Machine-learning estimates, not calculations

According to ML-estimated r²SCAN+rVV10, Ba(110)/TaC(110) (remark: this method has passed no lab check, and failed one on pairs that react) has a work of separation of 2.56 J/m².

At the ML-estimated r²SCAN+rVV10 level, I-42d ZnSnP2(100) on P21/m HfSe3(001) shows a work of separation of 0.19 J/m².